Estimates, from a fitted model

# ML-estimated thermal conductivity [W/(m K)]; ML-estimated energy of formation [eV atom⁻¹]; ML-estimated Young's modulus [GPa]; ML-estimated Debye temperature [K]
Li$_2$YHoF$_8$: 3.97 -4.04 93 398
Mg$_2$ScGe$_2$P$_5$: 4.88 -0.62 85 387
Hf3SiI4Br12: 0.53 -1.28 15.6 111
FeSbS$_4$: 3.17 -0.35 65 281
Sr$_3$RhN$_3$: 2.35 -0.73 87 303
NaCoSi$_3$HO$_8$: 2.27 -2.55 86 507
Ca$_5$Al$_2$Sn$_6$: 10.9 -0.56 62 254
Ga$_2$GeO$_5$: 6.3 -2.16 176 524